{"compound": "monoclinic ZnSbMo₃O₁₁", "space_group": "#4", "method": "ML-r2SCAN", "hole effective mass mp* [m_e]": 7.2}
{"compound": "BaCu₂O₂ (100) deposited on Ge (110)", "method": "ML-r2SCAN+rVV10 with HSE06 band edges", "valence-band edge of BaCu₂O₂ above that of Ge [eV]": -1.32}
{"compound": "orthoenstatite-type MgGeO₃", "system": "substitutional Al impurity at the Ge site (AlGe)", "method": "ML-r2SCAN with HSE06 band edges", "remark": "further charges may be stable", "ε(0/-) − Ev [eV]": 1.52}
{"compound": "a-B₀.₈Si₀.₂O₁.₆/Si stack", "method": "ML-r2SCAN with hybrid band edges", "remark": "a learned potential made the glass; this method failed a lab check", "conduction-band edge of B₀.₈Si₀.₂O₁.₆ above that of Si [eV]": 3.64}
{"compound": "LiI (110) deposited on Ba₃P₄ (100), lattice match 3", "method": "ML-r2SCAN+rVV10 with HSE06 band edges", "valence-band edge of LiI above that of Ba₃P₄ [eV]": -2.01}
{"compound": "triclinic Hf₇MgSc₇GaAg₂₃", "space_group": "#1", "method": "ML-r2SCAN", "estimated band gap Eg [eV]": 0.00}
{"compound": "TiOs/a-HfO₂ gate stack", "method": "ML-r2SCAN", "remark": "a learned potential made the glass", "unrelaxed work of separation [J m-2]": 3.47}
{"compound": "tetragonal Cd₃SiAs₂S₂", "space_group": "#115", "method": "ML-r2SCAN", "optical dielectric constant": 7.95}
{"compound": "1L PbI₂ contacted by Ir (111)", "method": "ML-r2SCAN+rVV10 with HSE06 band edges", "remark": "this method failed a lab check", "n-type barrier height [eV]": 0.38}
{"compound": "V₃Pd/Si (001) contact, with As segregation", "method": "ML-r2SCAN with HSE06 band edges", "remark": "this method failed a lab check", "n-type barrier height [eV]": 0.45}
{"compound": "NaTaO2", "space_group": "R3m", "system": "Ta on Na's site", "method": "ML-r2SCAN with HSE06 band edges", "remark": "further charges may be stable", "ε(+/0) − Ev [eV]": 1.35}
{"compound": "YVO4", "space_group": "I41/amd", "system": "Cl on O's site", "method": "ML-HSE06", "remark": "further charges may be stable", "ε(+/0) − Ev [eV]": 2.99}
{"compound": "tetragonal Sn₂BAs", "space_group": "#122", "system": "neutral B monovacancy (VB), B-rich chemical potentials", "method": "ML-r2SCAN", "defect formation enthalpy ΔHf [eV]": 0.93}
{"compound": "rhombohedral NiCo₂Se₄", "space_group": "#146", "method": "ML-r2SCAN+rVV10", "G-modulus [GPa]": 57}
{"compound": "monoclinic CuMoO₄", "space_group": "#13", "method": "ML-r2SCAN", "electron effective mass m* [m_e]": 3.3}
{"compound": "orthorhombic GdSbSe₃", "space_group": "#16", "method": "ML-r2SCAN+rVV10", "G-modulus [GPa]": 20.7}